Estimates from a network trained on simulations (not first-principles results):

Compound, Space group, Theory, Shear modulus [GPa]
barium silver manganese selenide (BaAgMnSe3), "P2_1/m, #11", ML-DFT-r2SCAN, 17.3